amorphous As9Sb39Te52 was studied in ML-r²SCAN+rVV10 (remark: a learned potential made the glass), where its per-atom formation energy equals 0.03 eV per atom.

amorphous 74Nb2O5-26Al2O3 (mol%) was studied in ML-r²SCAN+rVV10 (remark: a learned potential made the glass), where its per-atom formation energy equals -2.92 eV per atom.